About these data: all values are estimated by a machine-learned model of the named method and are neither calculated nor measured. Some random noise has been added.

The ML-estimated r2SCAN+rVV10 value of the relaxed adhesion energy (work per area to split the interface, minimized over which surface keeps the impurity) for B-terminated ScB2(11-21) (aluminium diboride structure) covered first with N at a coverage of 0.17 ML and then with W(110) (remark: this method has passed no lab check, and failed one on pairs that react) is 4.6 J m-2.
For As substituting for Se and a single Cl atom replacing Se on neighbouring sites in ML WSe2, ML-estimated HSE06 hybrid DFT gives the neutral complex binding energy as 1.74 eV.
When the complex formed when an extra Au atom between lattice sites joins the P2V cluster in diamond-cubic Ge (No. 227) is treated with ML-estimated HSE06 hybrid DFT, the attachment energy (one extra neutral interstitial joining a neutral cluster, positive if bound) is 4.4 eV.
The ML-estimated HSE06 hybrid DFT binding energy Eb (neutral defects, energy cost of separating the pair) for a Cr interstitial defect paired with a H interstitial defect in diamond-cubic Ge (Fd-3m, no. 227) is 1.7 eV.
The ML-estimated HSE06 hybrid DFT prediction for the binding energy of the complex for neutral defects (isolated defects minus complex) of a complex of a Br substitutional on O and a C substitutional on O in m-HfO₂ is 3.9 eV.
Turning to the interface between TiN(001) and TiO2-terminated SrTiO3(001) (cubic perovskite structure) containing 1/4 ML of Ti (remark: this method failed a lab check: a work of adhesion's change between two substrates), the ML-estimated r2SCAN+rVV10 work of adhesion (energy per area to part the interface into relaxed surfaces, leaving the impurity where the energy is lower) amounts to 1.71 J m-2.
